Calculated results with some random noise added

According to approximate HSE06, the Ca_Al substitutional defect paired with the Hf-on-Al substitution at nearest-neighbour distance in α-Al2O3 has a 0/-1 thermodynamic level below the CBM of 0.45 eV.

At the approximate HSE06 level, As on Si's site next to N on O's site in α-quartz SiO2 shows a pair binding energy (As_Si(+1) + N_O(-1) → As_Si–N_O(0)) of 2.29 eV.

According to approximate HSE06, a single O vacancy directly beside Al substituting for Ge in quartz-type GeO2 (remark: a lower state of Al_Ge–v_O(+2) may be missing) has a +2/+1 level, VBM-referenced of 0.31 eV.

According to approximate HSE06, the Cl_O substitutional defect next to Al substituting for Zr in monoclinic ZrO2 (P21/c) (remark: the host may rearrange around Al_Zr–Cl_O(+4); the host may rearrange around Al_Zr(+1); the host may rearrange around Cl_O(+3)) has a binding energy when E_F lies at the host's own trapped hole's level of 1.71 eV.